Approximate values from a learned model for materials that may not exist (not first-principles results).

ML-r2SCAN+rVV10 run on TbTe (100) [Fm3̄m] grown on La₂Hf₂O₇ (110) [Fd3̄m] (remark: this method failed a lab check) finished: work of separation per unit area = 0.65 J/m2
ML-r2SCAN+rVV10 run on Sc4BeCdGe2N8 [C2/c] finished: isotopically pure average lattice thermal conductivity at room temperature (r2SCAN, BTE) = 8.8 W/m-K
ML-r2SCAN+rVV10 run on amorphous Pb55As24Bi21 oxide (remark: a learned potential made the glass) finished: tensile modulus = 31.8 GPa
ML-r2SCAN with HSE06 band edges run on BP [F4̄3m, #216], silicon at the phosphorus position (Si_P) (remark: further charges may be stable) finished: donor level (+/0) above Ev = 0.01 eV
ML-r2SCAN+rVV10 run on melt-quenched amorphous Ag₂₄Se₂₇Te₄₉ (remark: a learned potential made the glass) finished: energy of formation from the elements = 0.04 eV/atom
ML-r2SCAN run on Ba3Tb4O9 [R32] finished: E_f = -3.46 eV/atom
ML-r2SCAN run on Ti4In4Ge2Ir7Pd [Pmn21], neutral Ir vacancy, Ir-rich finished: E_f = 0.85 eV
ML-DD-RSH-CAM run on ZnZrGeO₅ [P1̄, #2], phosphorus at the oxygen position (P_O) (remark: further charges may be stable) finished: acceptor level (0/−) above Ev = 4.52 eV
ML-r2SCAN run on Nb₃PdSi₂O₁₁ [Pc, #7], neutral missing oxygen atom (V_O), O-rich finished: E_f = 4.46 eV
ML-r2SCAN run on intermetallic MnCo₃Al₄ [R3̄m, #166] finished: E_f = -0.41 eV/atom
an ML model of a dielectric-dependent hybrid with spin–orbit coupling run on junction between β-Al₀.₂₅In₀.₅Ga₁.₂₅O₃ and β-Al₀.₇₅Ga₁.₂₅O₃, coherently strained to (010)-oriented β-Al₀.₇₅In₀.₂₅GaO₃ (remark: this method failed a lab check) finished: VBO (first layer relative to the second layer) = 0.13 eV
ML-r2SCAN with HSE06 band edges run on Dy2OS2 [P21/c], P on S's site, in the growth that favours it most (remark: further charges may be stable) finished: formation energy with the Fermi level at midgap = 1.07 eV
ML-r2SCAN run on amorphous Sb95Al5 oxide (remark: a learned potential made the glass) finished: estimated band gap including tail states = 2.36 eV
ML-r2SCAN run on crystalline RuW/a-ZrO₂, with 4.5 interfacial O atoms per nm² (remark: a learned potential made the glass) finished: unrelaxed work of adhesion = 3.00 J/m2
ML-r2SCAN run on ScIr2Sb [Fm-3m] finished: G-modulus = 35.1 GPa
ML-r2SCAN+rVV10 with HSE06 band edges run on GeAsSe (001) [Pnna]/BN (0001) [P6₃/mmc] heterojunction finished: VBO (film relative to the substrate) = 0.68 eV